crystal & theory & density [g/cm³] \\
\hline
amorphous Si–Mg–Y–O–N (23.1 at.% Si, 15.1 at.% Mg, 1.6 at.% Y, 52.9 at.% O and 7.2 at.% N) & an ML model of a learned potential & 2.75 \\
amorphous Al–Ta–Si–O (15.3 at.% Al, 11.2 at.% Ta, 7.5 at.% Si and 66 at.% O) & an ML model of a learned potential & 4.36 \\
amorphous Si53S47 & an ML model of a learned potential & 2.12 \\
amorphous GaSbSe (atomic ratio Ga:Sb:Se = 8:16:76) & an ML model of a learned potential & 4.76 \\
amorphous GaGeTeS (atomic ratio Ga:Ge:Te:S = 17:21:27:35) & an ML model of a learned potential & 4.26 \\
amorphous Si–Sc–O–N (20.3 at.% Si, 16.6 at.% Sc, 58 at.% O and 5 at.% N) & an ML model of a learned potential & 2.95 \\
amorphous Al–Si–La–O–N (16.9 at.% Al, 15.2 at.% Si, 9.1 at.% La, 37.6 at.% O and 21.2 at.% N) & an ML model of a learned potential & 3.88 \\
amorphous InSiTeSe (atomic ratio In:Si:Te:Se = 15:11:39:35) & an ML model of a learned potential & 4.80 \\
amorphous SbSe (atomic ratio Sb:Se = 37:63) & an ML model of a learned potential & 5.19 \\
amorphous Sb16Ge15Se69 & an ML model of a learned potential & 4.51 \\
amorphous Ta60As26Mg14 oxide & an ML model of a learned potential & 5.68 \\
amorphous GeAsSbSeS (atomic ratio Ge:As:Sb:Se:S = 2:25:9:15:49) & an ML model of a learned potential & 3.46 \\
amorphous Si–Sc–Ta–O–N (19.6 at.% Si, 12.9 at.% Sc, 4.4 at.% Ta, 49.8 at.% O and 13.2 at.% N) & an ML model of a learned potential & 3.70 \\
amorphous Si–La–O–N (31.7 at.% Si, 4.3 at.% La, 51.8 at.% O and 12.1 at.% N) & an ML model of a learned potential & 2.95 \\
amorphous Si66Y14Mg11Ti9 oxynitride with 36% N & an ML model of a learned potential & 3.18 \\
amorphous Si–Sr–Al–O–N (20.1 at.% Si, 17.5 at.% Sr, 6.1 at.% Al, 35.5 at.% O and 20.9 at.% N) & an ML model of a learned potential & 3.58 \\
amorphous Y81Si19 oxide & an ML model of a learned potential & 4.69 \\
amorphous S55Si6Te39 & an ML model of a learned potential & 3.84 \\
amorphous La–Si–Y–O–N (20.5 at.% La, 10.9 at.% Si, 8.8 at.% Y, 47.8 at.% O and 12 at.% N) & an ML model of a learned potential & 5.26 \\
amorphous GaTe (atomic ratio Ga:Te = 16:84) & an ML model of a learned potential & 5.56 \\
amorphous Si55Al27La18 oxynitride with 40% N & an ML model of a learned potential & 3.65 \\
amorphous GeSiTeS (atomic ratio Ge:Si:Te:S = 25:4:28:43) & an ML model of a learned potential & 3.60 \\
amorphous GeAsSe (atomic ratio Ge:As:Se = 25:14:61) & an ML model of a learned potential & 4.09 \\
amorphous GaSbO (atomic ratio Ga:Sb:O = 13:17:70) & an ML model of a learned potential & 4.26 \\